Values estimated by a neural network (not first-principles results)

Within ML-r2SCAN+U, Ba4Ta2O9 (P-3c1) (at 300 K) is found to have a median speed (heat carriers) of 1.86 km/s.
Within ML-r2SCAN+U, Nd$_2$NiMnO$_6$ double perovskite (at 300 K) is found to have a median speed (heat carriers) of 3.12 km/s.
Within ML-r2SCAN+U, Ni2Co(PO4)2 (P21/c) (at 300 K) is found to have a median speed (heat carriers) of 3.37 km/s.
Zn$_2$Ga$_3$CrO$_8$ (Pmmm) (at 300 K) was studied in ML-r2SCAN+U, where its median speed (heat carriers) equals 3.79 km/s.
Within ML-DFT-r2SCAN, K$_2$SnSi$_3$O$_9$ (Cc) (at 300 K) is found to have a median speed (heat carriers) of 2.76 km/s.
Within ML-DFT-r2SCAN, MgGeAsP (Cc) (at 300 K) is found to have a median speed (heat carriers) of 2.81 km/s.
Within ML-DFT-r2SCAN, Cu$_2$CdGeS$_4$ (Pmn2$_1$) (at 300 K) is found to have a median speed (heat carriers) of 2.27 km/s.
Within ML-r2SCAN+U, La$_2$InSbO$_7$ (Imma) (at 300 K) is found to have a median speed (heat carriers) of 3.13 km/s.
Dy2O2(SiN2) (P-3m1) (at 300 K) was studied in ML-DFT-r2SCAN, where its median speed (heat carriers) equals 2.93 km/s.
CaGd$_2$O$_4$ (Fd-3m) (at 300 K) was studied in ML-DFT-r2SCAN, where its median speed (heat carriers) equals 2.68 km/s.
Nd$_3$MnBiS$_7$ (P6$_3$) (at 300 K) was studied in ML-DFT-r2SCAN, where its median speed (heat carriers) equals 2.01 km/s.
Within ML-r2SCAN+U, CaFe(PO$_4$)F$_2$ (P2$_1$/c) (at 300 K) is found to have a median speed (heat carriers) of 2.70 km/s.
BaNi(PO$_4$)$_2$ (P-3) (at 300 K) was studied in ML-r2SCAN+U, where its median speed (heat carriers) equals 2.90 km/s.
Within ML-DFT-r2SCAN, CaAs$_2$Se$_4$ (C2) (at 300 K) is found to have a median speed (heat carriers) of 1.54 km/s.
ZnCN2 (P63/mmc) (at 300 K) was studied in ML-DFT-r2SCAN, where its median speed (heat carriers) equals 3.67 km/s.
Sr$_2$MgFe(CO$_3$)$_4$ (P-1) (at 300 K) was studied in ML-r2SCAN+U, where its median speed (heat carriers) equals 2.86 km/s.
Cs$_2$TiO$_3$ (Cmce) (at 300 K) was studied in ML-DFT-r2SCAN, where its median speed (heat carriers) equals 1.76 km/s.
BaKScTe2Se (Fmm2) (at 300 K) was studied in ML-r2SCAN+rVV10, where its median speed (heat carriers) equals 1.65 km/s.
NaAlSe3S3Cl2 (Fdd2) (at 300 K) was studied in ML-DFT-r2SCAN, where its median speed (heat carriers) equals 1.44 km/s.
Ni$_2$Pt$_3$O$_8$ (C2/m) (at 300 K) was studied in ML-DFT-r2SCAN, where its median speed (heat carriers) equals 2.95 km/s.
Within ML-DFT-r2SCAN, Y$_2$LuIn$_3$O$_9$ (Pnma) (at 300 K) is found to have a median speed (heat carriers) of 2.72 km/s.
ThB$_4$O$_8$ (C2/c) (at 300 K) was studied in ML-DFT-r2SCAN, where its median speed (heat carriers) equals 3.39 km/s.
BeHg$_2$CdTe$_4$ (I-42m) (at 300 K) was studied in ML-r2SCAN+rVV10, where its median speed (heat carriers) equals 1.37 km/s.
Within ML-DFT-r2SCAN, LuSnSbO$_6$ (P312) (at 300 K) is found to have a median speed (heat carriers) of 2.94 km/s.
SrCa$_3$Si$_2$ (C2) (at 300 K) was studied in ML-DFT-r2SCAN, where its median speed (heat carriers) equals 2.69 km/s.
Within ML-DFT-r2SCAN, MgHgCd$_2$S$_4$ (C2/c) (at 300 K) is found to have a median speed (heat carriers) of 1.59 km/s.
Within ML-DFT-r2SCAN, Pr$_3$ONSe$_2$ (C2/m) (at 300 K) is found to have a median speed (heat carriers) of 2.07 km/s.
BaMnFeO$_6$ (P312) (at 300 K) was studied in ML-DFT-r2SCAN, where its median speed (heat carriers) equals 2.75 km/s.
Within ML-r2SCAN+rVV10, Ca$_7$Mg$_4$Cu$_2$Sb$_4$As$_4$ (P-1) (at 300 K) is found to have a median speed (heat carriers) of 2.49 km/s.
Zn$_2$Sn$_2$SbP$_3$ (C2) (at 300 K) was studied in ML-r2SCAN+rVV10, where its median speed (heat carriers) equals 2.42 km/s.
Within ML-r2SCAN+rVV10, HfOSe (P4/nmm) (at 300 K) is found to have a median speed (heat carriers) of 2.64 km/s.
Within ML-DFT-r2SCAN, Lu5Gd3O12 (I212121) (at 300 K) is found to have a median speed (heat carriers) of 2.62 km/s.